Machine-learning estimates, not calculations

Within estimated HSE06, a Be atom occupying a Hf site paired with Re replacing a Hf atom in m-HfO2 (remark: shallow levels aren't counted) is found to have a (-2/-3) level measured from the valence band maximum of 5.21 eV.
Zn at a Zr site beside a Ge_Hf substitution in HfZrO4 (Pc) (an ordered alloy) was studied in surrogate HSE06 (remark: shallow levels aren't counted), where its ε(+1/0) referenced to the valence band edge equals 0.7 eV.